Estimated by a model fitted to DFT

TbN(100) on a SnSe(111) [Cmcm] substrate | ML-predicted r2SCAN+rVV10 | work of separation: 0.82 J/m^2
AgLaOS(001) on a KH(110) substrate | ML-predicted r2SCAN+rVV10 | work of separation: 1.27 J/m^2